Within ML-HSE06 hybrid DFT, magnesium cobalt fluoride (MgCo$_{2}$F$_{6}$) [P-31m] is found to have a predicted minimum vertical gap between the valence and conduction bands of 5.2 eV. Within ML-r2SCAN+rVV10, C1 La1 O7 Re1 [P2$_{1}$/c] is found to have a m$_{e}$*[001] of 6 m0.